These calculated values have been blurred a little, so none is exact.

The maximum saddle-point energy of jumps in which the solute moves that approximate r2SCAN assigns to vacancy-mediated N diffusion on the O sublattice in monoclinic zirconia (q=-1) is about 2.79 eV.
For tetragonal TiGa3(001)/hexagonal Nb4AlC3(0001), the ideal work of separation at the approximate r2SCAN+rVV10 level of theory is 3.36 J m-2.
The short answer is that the approximate HSE06 metastable (0/-1) defect level below the bottom of the conduction band for an O(i) center in corundum (alumina) is about 3.15 eV.
Approximate r2SCAN+rVV10 with HSE06 band edges predicts the Ev(bottom layer) - Ev(top layer) for a vertical MgI2/Mo0.5W0.5Se2 heterostructure of monolayers (remark: this method failed a lab check: barrier for holes) to be about 1.7 eV.
Property: E(solute at interface) − E(solute in bulk GaN); system: Cd in place of Al or Ga at the interface of Al0.25Ga0.75N on GaN(0001) (2.85×10¹⁴ per cm²); approximate HSE06 value: about 0.0 eV.
System: Y(Hf)–Si(Hf) in orthorhombic hafnium oxide (No. 29) (remark: the host may rearrange around Si_Hf–Y_Hf(+1)); functional: approximate HSE06; donor ionization energy (+1/0): about 5.08 eV.
The entry for In0.375Ga0.625P0.375Sb0.625/ZnCdSe (75% Zn) grown on InP(110) records the approximate HSE06 + spin-orbit coupling Ev(first layer) - Ev(second layer) as about 1.59 eV.
The predicted E_bind for Fermi level at the conduction band minimum (positive if bound) for Te(As)–Si(In) in CuAu-I ordered InGaAs2 (long-range-ordered alloy), using approximate HSE06, is about -0.67 eV.
With the approximate r2SCAN functional, the energy barrier for three-dimensional migration for Ge diffusing interstitially in zinc-blende boron arsenide (q=0) works out to about 1.97 eV.
